Crystal	Symmetry	Theory	Electron Frohlich coupling
Ba3Ca2Mg6BeBi8	Pmmn, no. 59	ML-r2SCAN+rVV10 and r2SCAN	0.62